Surrogate-model predictions

crystal; theory; ideal work of separation [J/m^2]
NiSi (001) [Pnma] on a SrGa4 (101) [I4/mmm] substrate; surrogate r2SCAN+rVV10; 2.12